Machine-learning estimates, not calculations

compound	functional	remark	result
I41/amd Sn(110) on P21/c Ba3P14(010)	ML-estimated r2SCAN+rVV10	this method failed a lab check: work of separation	ideal work of separation (W_sep) 0.58 J/m²
FePt(001) [P4/mmm] covered by Al(100) [Fm-3m]	ML-estimated r2SCAN+rVV10	-	ideal work of separation (W_sep) 5.6 J/m²
WN(0001) [P-6m2] covered by ErSb(100) [Fm-3m]	ML-estimated r2SCAN+rVV10	-	ideal work of separation (W_sep) 3 J/m²
Mo2C(101) [Pbcn] covered by Pm(0001) [P6_3/mmc]	ML-estimated r2SCAN+rVV10	-	ideal work of separation (W_sep) 3.68 J/m²
Ir(100) [Fm-3m] covered by Fe(100) [Im-3m]	ML-estimated r2SCAN+rVV10	-	ideal work of separation (W_sep) 5.33 J/m²
GaAs(110) [F-43m] covered by ScPt(111) [Pm-3m]	ML-estimated r2SCAN+rVV10	this method failed a lab check: work of separation	ideal work of separation (W_sep) 1.82 J/m²
TiAl(110) [P4/mmm] covered by V2GaC(0001) [P6_3/mmc]	ML-estimated r2SCAN+rVV10	-	ideal work of separation (W_sep) 4.16 J/m²
R-3m B13C2(01-15) on Pm-3m TiIr3(111)	ML-estimated r2SCAN+rVV10	-	ideal work of separation (W_sep) 4.43 J/m²
As2Te3(100) [C2/m] covered by LaB6(111) [Pm-3m]	ML-estimated r2SCAN+rVV10	this method failed a lab check: work of separation	ideal work of separation (W_sep) 0.45 J/m²
HfMo2(100) [Fd-3m] covered by Ir3Si(001) [I4/mcm]	ML-estimated r2SCAN+rVV10	-	ideal work of separation (W_sep) 6.19 J/m²
PaAs(100) [Fm-3m] covered by TaN(10-10) [P-6m2]	ML-estimated r2SCAN+rVV10	-	ideal work of separation (W_sep) 2.02 J/m²
SrS(100) [Fm-3m] covered by Ta2GaC(0001) [P6_3/mmc]	ML-estimated r2SCAN+rVV10	this method failed a lab check: work of separation	ideal work of separation (W_sep) 1.2 J/m²
Cu2CdGeSe4(001) [I-42m] covered by Na(100) [Im-3m]	ML-estimated r2SCAN+rVV10	this method failed a lab check: work of separation	ideal work of separation (W_sep) 1.82 J/m²
ScAuSn(110) [F-43m] covered by Fe4N(100) [Pm-3m]	ML-estimated r2SCAN+rVV10	this method failed a lab check: work of separation	ideal work of separation (W_sep) 2.96 J/m²
AlF3(01-12) [R-3c] covered by BN(110) [F-43m]	ML-estimated r2SCAN+rVV10	-	ideal work of separation (W_sep) 0.59 J/m²
AgTcO4(112) [I4_1/a] covered by RbHoO2(10-14) [R-3m]	ML-estimated r2SCAN+rVV10	-	ideal work of separation (W_sep) 0.88 J/m²
YNiSb(110) [F-43m] covered by SnO2(110) [P4_2/mnm]	ML-estimated r2SCAN+rVV10	-	ideal work of separation (W_sep) 1.77 J/m²
P4/nmm ZrS(001) on Fm-3m Co2MnSn(100)	ML-estimated r2SCAN+rVV10	-	ideal work of separation (W_sep) 2.36 J/m²
Ti(0001)/B-terminated W2B(001) interface	ML-estimated r2SCAN+rVV10	this method has passed no lab check, and failed one on pairs that react	separation work 5.71 J/m²
PrBr3(10-10) [P6_3/m] covered by Cu3Al(100) [Pmmn]	ML-estimated r2SCAN+rVV10	this method failed a lab check: work of separation	ideal work of separation (W_sep) 0.32 J/m²
PdHg(101) [P4/mmm] covered by Co2MnSi(111) [Fm-3m]	ML-estimated r2SCAN+rVV10	-	ideal work of separation (W_sep) 2.85 J/m²
P63/mcm Zr5Al3C(10-10) on Aem2 Bi2TeO5(100)	ML-estimated r2SCAN+rVV10	this method failed a lab check: work of separation	ideal work of separation (W_sep) 1.73 J/m²
CuS(0001) [P6_3/mmc] covered by YGe(010) [Cmcm]	ML-estimated r2SCAN+rVV10	-	ideal work of separation (W_sep) 2.58 J/m²
Pm-3m Po(100) on R-3 Y6WO12(10-11)	ML-estimated r2SCAN+rVV10	this method failed a lab check: work of separation	ideal work of separation (W_sep) 0.72 J/m²
BaHCl(001) [P4/nmm] covered by LaMg(110) [Pm-3m]	ML-estimated r2SCAN+rVV10	this method failed a lab check: work of separation	ideal work of separation (W_sep) 0.37 J/m²
Er(0001) [P6_3/mmc] covered by ZrRh3(111) [Pm-3m]	ML-estimated r2SCAN+rVV10	-	ideal work of separation (W_sep) 4.05 J/m²
Pnnm RuSb2(010) on Fd-3m C(111)	ML-estimated r2SCAN+rVV10	-	ideal work of separation (W_sep) 3.25 J/m²
Cr3C2(001) [Pnma] covered by PtGe2(101) [Pnnm]	ML-estimated r2SCAN+rVV10	-	ideal work of separation (W_sep) 3.38 J/m²
TlErS2(0001) [R-3m] covered by Sb2TeSe2(0001) [R3m]	ML-estimated r2SCAN+rVV10	-	ideal work of separation (W_sep) 0.24 J/m²
P63/mcm Ti5Si3(0001) on P-3m1 PtS2(0001)	ML-estimated r2SCAN+rVV10	this method failed a lab check: work of separation	ideal work of separation (W_sep) 2.61 J/m²
NaInSe2(10-14) [R-3m] covered by Ca3SnO(110) [Pm-3m]	ML-estimated r2SCAN+rVV10	-	ideal work of separation (W_sep) 1.07 J/m²
NaLuS2(10-14) [R-3m] covered by SrMg2N2(10-11) [P-3m1]	ML-estimated r2SCAN+rVV10	-	ideal work of separation (W_sep) 0.66 J/m²